{"compound": "Sr2Ag4Sn3Bi", "space_group": "P-4m2", "method": "ML-DFT (r2SCAN)", "shear modulus μ [GPa]": 15.1}
{"compound": "SbO(PO4)", "space_group": "P212121", "method": "ML-DFT (r2SCAN)", "effective mass of holes [m_e]": 6.8}
{"compound": "Cu2InGaS4", "space_group": "I-4", "system": "vanadium replacing In", "method": "ML-r2SCAN with HSE06 band edges", "remark": "further charges may be stable", "transition level ε(+/0) measured from the VBM [eV]": 0.37}
{"compound": "MgFeAs2O7", "space_group": "P-1", "method": "ML-r2SCAN+U", "remark": "without LO-TO splitting", "highest-frequency Γ mode without LO–TO splitting [1/cm]": 916}
{"compound": "In0.125Al0.875P/GaP0.8125Sb0.1875 on GaAs(001)", "method": "ML-HSE06 with spin–orbit coupling", "remark": "this method failed a lab check", "conduction band lineup (second layer measured from the first layer) [eV]": 0.39}
{"compound": "Er2AlSnPSeS8", "space_group": "P-1", "method": "ML-hybrid DFT (HSE06)", "remark": "4f levels left out", "predicted E_gap [eV]": 2.45}
{"compound": "amorphous Ge19Ga14S58Se9", "method": "ML-hybrid DFT (HSE06)", "remark": "a learned potential made the glass", "predicted bandgap energy with band tails omitted [eV]": 2.70}
{"compound": "strontium orthogermanate", "space_group": "Pnma", "method": "ML-hybrid DFT (HSE06)", "high-frequency dielectric constant ε∞": 2.88}
{"compound": "Si0.21875Ge0.78125/In0.375Al0.5Ga0.125As0.25P0.75 on GaAs(001)", "method": "ML-HSE06 with spin–orbit coupling", "remark": "this method failed a lab check", "valence band lineup (first layer measured from the second layer) [eV]": 0.99}
{"compound": "GeSeS3(102) slab", "space_group": "I-42m", "method": "ML-r2SCAN+rVV10", "E_surf [J/m^2]": 0.22}
{"compound": "lead telluride", "space_group": "Fm-3m", "system": "Bi replacing Pb", "method": "ML-r2SCAN+rVV10 with HSE06 band edges", "remark": "further charges may be stable", "transition level ε(0/-) measured from the VBM [eV]": 1.09}
{"compound": "zinc oxide", "space_group": "Fm-3m", "system": "F replacing O", "method": "an ML model of the study of a defect (r2SCAN, against HSE06's band edges)", "remark": "further charges may be stable", "mid-gap defect formation energy in the most favourable chemical-potential limit [eV]": -0.85}
{"compound": "La12Mn2Ge6N7", "space_group": "Cmce", "method": "ML-hybrid DFT (HSE06)", "predicted E_gap [eV]": 0.00}
{"compound": "C30H26N4S4", "space_group": "P-1", "method": "ML-r2SCAN+rVV10", "me* [m_e]": 4.9}
{"compound": "Na2Tl3PuO6(0001) slab", "space_group": "P3m1", "system": "from the bulk band edges", "method": "ML-DFT (r2SCAN)", "ionization potential (IP) [eV]": 4.61}
{"compound": "Ba3In2O5", "space_group": "Fm-3m", "method": "ML-HSE06 with spin-orbit coupling where it matters, averaged at 300 K, over all directions", "direction-averaged hole mass from HSE06 [m_e]": 0.88}
{"compound": "Ti2BAs", "space_group": "Cmcm", "system": "(001) surface", "method": "ML-DFT (r2SCAN)", "work function φ [eV]": 4.27}
{"compound": "CdIn15Sb3P16(310) slab", "space_group": "Cmc21", "method": "ML-r2SCAN+rVV10", "E_surf [J/m^2]": 0.74}
{"compound": "Hf2Te3(0001) slab", "space_group": "R-3m", "method": "ML-DFT (r2SCAN)", "*OOH adsorption energy ΔE from r2SCAN [eV]": 4.36}
{"compound": "Ni2Mn3O8", "space_group": "R-3m", "system": "pair of Ni_Mn and Mn_Ni antisite defects, charge: 0", "method": "ML-DFT (r2SCAN)", "defect formation energy E_form of a closely spaced antisite pair [eV]": 1.02}
{"compound": "In7Fe2Ni", "space_group": "R3m", "method": "ML-DFT (r2SCAN)", "electrical resistivity at 300 K [μΩ cm]": 51}
{"compound": "As2P2Se5S5(010) slab", "space_group": "Cmmm", "method": "ML-DFT (r2SCAN)", "E_surf [J/m^2]": 0.08}
{"compound": "amorphous Se59Cu28In13 oxide", "method": "ML-DFT (r2SCAN)", "remark": "a learned potential made the glass", "total dielectric constant (electronic + ionic)": 10.1}
{"compound": "ZrCoNiBiPd2O9", "space_group": "Cm", "method": "ML-r2SCAN+U", "bulk modulus B [GPa]": 150}
{"compound": "amorphous As26Al12Ga46Te16", "method": "an ML model of a learned potential", "mass density [g cm⁻³]": 4.82}
{"compound": "Y2Te(011) slab", "space_group": "Pnma", "method": "an ML model of the study of adsorption in HSE06+D4 (starting from r2SCAN's structures)", "S adsorption energy (HSE06+D4) [eV]": -3.88}
{"compound": "SiO2/HfO2 (amorphous, oxide dipole layer with Y/Hg = 75/25)", "method": "ML-DFT (r2SCAN)", "remark": "a learned potential made the glass; this method failed a lab check; the HfO2 is largely crystalline", "ΔVth [V]": -0.673}
{"compound": "LaLuTeO6(011) slab", "space_group": "P212121", "system": "from the bulk band edges", "method": "ML-DFT (r2SCAN)", "ionization potential (IP) [eV]": 6.18}
{"compound": "Ag(111)/Ga2O3(010) (β-gallia type)", "method": "ML-r2SCAN+rVV10 with HSE06 band edges", "Schottky barrier to the conduction band [eV]": 1.49}
{"compound": "Nb4ReSi3", "space_group": "I4/mcm", "method": "ML-r2SCAN, quasi-harmonic to first order", "r²SCAN orientation-averaged coefficient of linear thermal expansion at 300 K [ppm/K]": 6.4}
{"compound": "Cu2ScCoO4", "space_group": "P-3m1", "method": "ML-DFT (r2SCAN)", "high-frequency dielectric constant ε∞": 7.70}
{"compound": "potassium beryllium phosphate", "space_group": "Pna21", "system": "Cl interstitial, in the growth that favours it most", "method": "ML-r2SCAN with HSE06 band edges", "remark": "further charges may be stable", "formation energy with the Fermi level at midgap [eV]": 2.44}